Q: What does ML-r2SCAN give for Ba2Mg4Ga2PdPt (space group I4mm)?
A: The ħω_p is 4.0 eV.

Task: estimate the ML-r²SCAN+rVV10 with HSE06 band edges result for a monoclinic La2Si2O7 (001)/cubic Zr (111) stack.
Answer: ΔEv (La2Si2O7 relative to Zr) -3.5 eV

Q: What does ML-r2SCAN give for ScPt2Ag4 (space group I4/mmm)?
A: The bulk modulus K is 133 GPa.

Task: estimate the ML-r²SCAN+rVV10 with HSE06 band edges result for Cr (110)/1L arsenene (remark: this method failed a lab check).
Answer: n-SBH 0.8 eV

Task: estimate the ML-r2SCAN result for LaPt5Ge2 (space group Immm).
Answer: shear modulus μ 54 GPa

Task: estimate the ML-r2SCAN result for KBaScMoO6 (space group P4/nmm).
Answer: hole mass 2.4 m_e

Q: What does ML-r2SCAN give for Ga2RhF6 (space group P2_1/c)?
A: The shear modulus μ is 13 GPa.

Task: estimate the ML model of the study of a defect (r²SCAN+rVV10, against HSE06's band edges) result for interstitial Fe in Ge2S (space group Cmcm) (remark: further charges may be stable).
Answer: ΔHf of the defect at EF = E_VBM + Eg/2 in its most favorable growth limit 2.1 eV

Q: What does ML-r2SCAN give for W3Cd on Al2O3 (remark: a learned potential made the glass)?
A: The rigid work of separation is 1.1 J m⁻².

Q: What does ML-r2SCAN give for K3LiCr2O8 (space group Imm2) (remark: without LO-TO splitting)?
A: The highest phonon wavenumber at q = 0 (without LO–TO splitting) is 977 cm^-1.

Q: What does ML-r2SCAN give for glassy In0.7Sn0.18Ge0.12O1.65 (remark: a learned potential made the glass)?
A: The DC dielectric constant is 15.

Task: estimate the ML-r²SCAN+rVV10 with HSE06 band edges result for Mo(110) on YVO4(110) (zircon structure).
Answer: n-SBH 0.4 eV